Predictions of a model fitted to DFT for possibly hypothetical materials (not calculations):

ML-r²SCAN+rVV10 with HSE06 band edges run on interface between Pd(001) and rock salt-type KCl(110) finished: n-SBH = 2.85 eV
ML-r2SCAN run on MoCoFe4Si2 (space group #115) finished: ω_p = 3.49 eV